Calculated results with some random noise added

approximate DFT-HSE06 run on diamond cubic silicon, gold–sodium defect pair (Au_Si–Na_i) finished: binding energy (positive if they attract) (between neutral defects) = 1.65 eV
approximate DFT-HSE06 run on HfO2 (space group Pca21), interstitial O next to interstitial O (remark: O_i–O_i(-4) may not be converged) finished: binding energy (positive if they attract) (Fermi level at mid-gap) = 0.39 eV